Compound; Symmetry; Theory; Lowest plasma frequency ω_p [eV]
tetragonal Sr₂MgGa₄Sb₃; P-4m2, tetragonal; ML-r²SCAN; 1.59
Zr6Sr2Pt; Immm; ML-r²SCAN; 1.55
TaBi; P4/nmm; ML-r²SCAN; 2.72
Sr3Y3SiRuAu; Amm2; ML-r²SCAN; 1.43
hexagonal Ho₆Ga₁₆Ni₃Ag₉As₃; P-62m, hexagonal; ML-r²SCAN; 1.79
orthorhombic Mg₂AsTeS₂; Imm2, orthorhombic; ML-r²SCAN; 0.20
Al2VGa9Si14Au4; P-3m1; ML-r²SCAN; 0.94
trigonal La₃MgAl₅Ga₄Au₃; P3, trigonal; ML-r²SCAN; 2.63
orthorhombic Y₂Ir₃Fe₉; Cmcm, orthorhombic; ML-r²SCAN; 2.52
Y2NiPtP; P4/mmm; ML-r²SCAN; 3.17
La3Fe7Al2; R-3m; ML-r²SCAN; 1.69
orthorhombic V₅Ti₄Ni; Pmm2, orthorhombic; ML-r²SCAN; 1.89